Values estimated by a neural network for real and hypothetical materials.

* triclinic Na2CdSn2Br8 (P-1, No. 2): ML-r2SCAN+rVV10 compression modulus 17.2 GPa
* monoclinic Sr2InMoO6 (P2_1/c, No. 14): ML-HSE06 hybrid DFT predicted Eg 1.56 eV
* Cu (P63/mmc), dilute Si solute: ML-r2SCAN meta-GGA enthalpy of solution from the pure element -0.24 eV
* triclinic C4F7NO6P2S2 (P-1, No. 2): ML-r2SCAN+rVV10 effective mass of holes 12.8 m_e